# Estimates from a network trained on simulations for real and hypothetical materials

Formula, Symmetry, Case, Theory, Result
V2PdO6, P-1, temp. 300 K, ML-r²SCAN+U, lattice thermal conductivity without isotope scattering 7 W m-1 K-1
mercury(II) sulfide (HgS), R-3m, temperature: 300, ML-r²SCAN+rVV10, "isotope-pure κph at T = 300 K, averaged over directions (BTE, r2SCAN) 1.2 W m-1 K-1"
K4ZnBi2, R-3m, -, ML-DFT-r2SCAN, "isotope-pure κph at T = 300 K, averaged over directions (BTE, r2SCAN) 0.8 W m-1 K-1"
Tb7ErP8S8, Pmn21, at 300 K, ML-r²SCAN+rVV10, lattice thermal conductivity without isotope scattering 4 W m-1 K-1
RuWO4, Pnma, temp. 300 K, ML-r²SCAN+U, lattice thermal conductivity without isotope scattering 14 W m-1 K-1
CsAlCdHgS4, P3, -, ML-r²SCAN+rVV10, "isotope-pure κph at T = 300 K, averaged over directions (BTE, r2SCAN) 0.7 W m-1 K-1"
Cu2SiO3, I4/mmm, -, ML-DFT-r2SCAN, "isotope-pure κph at T = 300 K, averaged over directions (BTE, r2SCAN) 5 W m-1 K-1"
InMgBS4, I-4, temp. 300 K, ML-r²SCAN+rVV10, lattice thermal conductivity without isotope scattering 8 W m-1 K-1
Cr2Ge2MoSe4S3, P-1, temp. 300 K, ML-DFT-r2SCAN, lattice thermal conductivity without isotope scattering 13 W m-1 K-1
K2WO3(SeO3), P-1, at 300 K, ML-DFT-r2SCAN, lattice thermal conductivity without isotope scattering 0.9 W m-1 K-1
Pb5Bi2Rb2S10, P4122, temp. 300 K, ML-r²SCAN+rVV10, lattice thermal conductivity without isotope scattering 0.6 W m-1 K-1
Ca6Ge8SbO24, C2, temp. 300 K, ML-DFT-r2SCAN, lattice thermal conductivity without isotope scattering 1.6 W m-1 K-1